ML-r2SCAN+rVV10 with HSE06 band edges gives enargite Cu3AsS4 (010) with a fcc Al (111) overlayer (remark: this method failed a lab check) an electron barrier of 0.45 eV.

ML-r2SCAN+rVV10 with HSE06 band edges predicts that scheelite-type CaZnF4 (001) with a hexagonal NbSe2 (0001) overlayer (remark: this method failed a lab check) has an electron barrier of 3.36 eV.

ML-r2SCAN+rVV10 with HSE06 band edges gives P4/mmm CuAu(101) on I41/amd BaCu2O2(112) (remark: this method failed a lab check) an electron barrier of 1.31 eV.

ML-r2SCAN+rVV10 with HSE06 band edges gives monoclinic Mg3P2O8 (011) with a hexagonal Nb2GaC (0001) overlayer (remark: this method failed a lab check) an electron barrier of 2.46 eV.

ML-r2SCAN+rVV10 with HSE06 band edges gives tetragonal Bi2O2Te (101) with a fcc Cu (111) overlayer, coincidence cell 3 (remark: this method failed a lab check) an electron barrier of -0.51 eV.

ML-r2SCAN+rVV10 with HSE06 band edges predicts that cubic YNiBi (110) with a tetragonal Pd4Se (100) overlayer (remark: this method failed a lab check) has an electron barrier of 0.21 eV.

ML-r2SCAN+rVV10 with HSE06 band edges gives h-YInO3 (11-20) with an orthorhombic CuTe (001) overlayer (remark: this method failed a lab check) an electron barrier of 1.78 eV.

ML-r2SCAN+rVV10 with HSE06 band edges gives trigonal Pr2O2S (0001) with a fcc Ag (110) overlayer (remark: this method failed a lab check; 4f levels left out) an electron barrier of 1.44 eV.

ML-r2SCAN+rVV10 with HSE06 band edges gives trigonal BaMg2P2 (10-11) with a L12 VIr3 (100) overlayer, coincidence cell 3 (remark: this method failed a lab check) an electron barrier of 0.07 eV.

ML-r2SCAN+rVV10 with HSE06 band edges gives tetragonal HfO2 (100) with a hexagonal Pm (0001) overlayer (remark: this method failed a lab check; 4f levels left out) an electron barrier of 1.35 eV.

ML-r2SCAN+rVV10 with HSE06 band edges gives fergusonite PrNbO4 (010) with a cubic TiN (100) overlayer (remark: this method failed a lab check; 4f levels left out) an electron barrier of 0.40 eV.

ML-r2SCAN+rVV10 with HSE06 band edges gives rhombohedral InGaZnO4 (11-20) with a hexagonal Sc5Ge3 (10-11) overlayer (remark: this method failed a lab check) an electron barrier of -0.13 eV.